| Crystal | Space group | System | Functional | Remark | Result |
|---|---|---|---|---|---|
| Mg0.6875Hg0.3125Se/AlSb, strained to InP (001) | - | - | ML-HSE06 with spin–orbit coupling | this method failed a lab check | conduction-band edge of AlSb above that of Hg0.3125Mg0.6875Se 0.81 eV |
| Y3NiO6 | P-1 | (1-10) surface, from the bulk band edges | ML-HSE06 | - | valence band maximum below the vacuum level 6.53 eV |
| monoclinic Sr3NF3 | P2_1/m | - | ML-r²SCAN | - | static k value 12.7 |
| cubic CdMn3S4 | P-43m | at 300 K | ML-r²SCAN | - | isotopically pure lattice thermal conductivity 11.2 W/(m·K) |